Machine-learning estimates, not calculations

wurtzite AlN (space group P63mc), Ga on N's site next to Hf on Al's site / ML-estimated hybrid DFT (HSE06) / binding energy (positive if they attract) (Ga_N(+4) + Hf_Al(+1) → Ga_N–Hf_Al(+5)): -1.46 eV
Si2N2O (space group No. 36), pair made of a tellurium-on-oxygen substitution and a silicon vacancy / ML-predicted hybrid DFT (HSE06) / binding energy (positive if they attract) (Te_O(0) + v_Si(0) → Te_O–v_Si(0)): 6.45 eV